monoclinic Sr₄Ge₁₂IrRh₃ (C2/c) by ML-r²SCAN → average interband contribution to Im(ε) in the 800–2500 nm range 36.9
tetragonal TiScSi (P4/nmm) by ML-r²SCAN → average interband contribution to Im(ε) in the 800–2500 nm range 23.8
tetragonal Rh₄Ru₃ (I4/mmm) by ML-r²SCAN → average interband contribution to Im(ε) in the 800–2500 nm range 95.5
tetragonal Ca₄SbP (P4/mmm) by ML-r2SCAN+rVV10 → average interband contribution to Im(ε) in the 800–2500 nm range 0.6
tetragonal Pd₄Y₂Ge₃As (P4̄m2) by ML-r²SCAN → average interband contribution to Im(ε) in the 800–2500 nm range 33.9
La2MgAg (P4/mmm) by ML-r²SCAN → average interband contribution to Im(ε) in the 800–2500 nm range 33.3
rhombohedral Sn₂HgN₂ (R3̄m) by ML-r2SCAN+rVV10 → average interband contribution to Im(ε) in the 800–2500 nm range 10.2
orthorhombic GaCu₂Ba₂ (Immm) by ML-r²SCAN → average interband contribution to Im(ε) in the 800–2500 nm range 28.7
tetragonal Cu₄ZrHf₂Ge₄ (I4̄2m) by ML-r²SCAN → average interband contribution to Im(ε) in the 800–2500 nm range 20.4
tetragonal InAu₇Mg₂ (P4̄m2) by ML-r²SCAN → average interband contribution to Im(ε) in the 800–2500 nm range 43.2
MoCrMnSi (F-43m) by ML-r²SCAN → average interband contribution to Im(ε) in the 800–2500 nm range 23.2
cubic PbPtPd₄Sm₂ (Fm3̄m) by ML-r²SCAN → average interband contribution to Im(ε) in the 800–2500 nm range 37.4
hexagonal Pt₃RbB (P6/mmm) by ML-r²SCAN → average interband contribution to Im(ε) in the 800–2500 nm range 20.8
monoclinic Pd₃NiTiHf₂As₄ (Pm) by ML-r²SCAN → average interband contribution to Im(ε) in the 800–2500 nm range 27.1
tetragonal Zn₂Pd₂Mg (P4/mbm) by ML-r²SCAN → average interband contribution to Im(ε) in the 800–2500 nm range 28.0
hexagonal RuHfGe₃ (P6₃/mmc) by ML-r²SCAN → average interband contribution to Im(ε) in the 800–2500 nm range 29.0
trigonal Pt₂YSrGe₂ (P3̄m1) by ML-r²SCAN → average interband contribution to Im(ε) in the 800–2500 nm range 19.7
Mg3Ag4GePd4Au4 (Immm) by ML-r²SCAN → average interband contribution to Im(ε) in the 800–2500 nm range 40.2
orthorhombic FeSiRhPt (Pmmm) by ML-r²SCAN → average interband contribution to Im(ε) in the 800–2500 nm range 25.7
tetragonal Al₆InAg (P4/mmm) by ML-r²SCAN → average interband contribution to Im(ε) in the 800–2500 nm range 78.1
rhombohedral Ag₂Ga₇In₇Ce₂ (R3̄m) by ML-r²SCAN → average interband contribution to Im(ε) in the 800–2500 nm range 75.0
cubic ZnInMgBa (F4̄3m) by ML-r²SCAN → average interband contribution to Im(ε) in the 800–2500 nm range 38.2
rhombohedral SrGe₃ (R3̄m) by ML-r²SCAN → average interband contribution to Im(ε) in the 800–2500 nm range 46.6
hexagonal Sn₂Zn₆Pt (P6̄2m) by ML-r²SCAN → average interband contribution to Im(ε) in the 800–2500 nm range 56.5